* monoclinic MoO$_{2}$ (10-1) on top of rhombohedral RbLaO$_{2}$ (0001): ML-r2SCAN+rVV10 with HSE06 band edges (remark: this method failed a lab check) Schottky barrier Φ$_{n}$ 4.08 eV
* orthorhombic Mo$_{2}$C (101) on top of cubic ScF$_{3}$ (110): ML-r2SCAN+rVV10 with HSE06 band edges (remark: this method failed a lab check) Schottky barrier Φ$_{n}$ 2.13 eV
* B$_{27}$-TiB (001) on top of cubic CuI (110): ML-r2SCAN+rVV10 with HSE06 band edges (remark: this method failed a lab check) Schottky barrier Φ$_{n}$ 1.27 eV
* body-centered tetragonal In (110) on top of tetragonal ZnSnAs$_{2}$ (110): ML-r2SCAN+rVV10 with HSE06 band edges (remark: this method failed a lab check) Schottky barrier Φ$_{n}$ 0.23 eV
* I4/mcm Hf2Ge(112) on P-3m1 Rb2PtC2(10-10): ML-r2SCAN+rVV10 with HSE06 band edges (remark: this method failed a lab check) Schottky barrier Φ$_{n}$ 0.14 eV
* rutile RuO$_{2}$ (100) on top of zircon-type NbBO$_{4}$ (100): ML-r2SCAN+rVV10 with HSE06 band edges (remark: this method failed a lab check) Schottky barrier Φ$_{n}$ 1.72 eV
* cubic ErSb (100) on top of trigonal BaMg$_{2}$P$_{2}$ (0001): ML-r2SCAN+rVV10 with HSE06 band edges (remark: this method failed a lab check; 4f levels left out) Schottky barrier Φ$_{n}$ 0.69 eV
* cubic ScAs (100) on top of hexagonal CaAgAs (10-10): ML-r2SCAN+rVV10 with HSE06 band edges (remark: this method failed a lab check) Schottky barrier Φ$_{n}$ 0.24 eV
* CsCl-type HoHg (100) on top of cubic NaCl (100): ML-r2SCAN+rVV10 with HSE06 band edges (remark: this method failed a lab check; 4f levels left out) Schottky barrier Φ$_{n}$ 0.65 eV
* tetragonal Ti$_{5}$Si$_{4}$ (001) on top of rhombohedral MgTiO$_{3}$ (0001): ML-r2SCAN+rVV10 with HSE06 band edges (remark: this method failed a lab check) Schottky barrier Φ$_{n}$ 0.73 eV
* C2/m TaSb2(001) on Cmce BaB2Se6(001): ML-r2SCAN+rVV10 with HSE06 band edges (remark: this method failed a lab check) Schottky barrier Φ$_{n}$ 1.23 eV
* C49 ZrSi$_{2}$ (010) on top of cubic BaO (100): ML-r2SCAN+rVV10 with HSE06 band edges (remark: this method failed a lab check) Schottky barrier Φ$_{n}$ 0.21 eV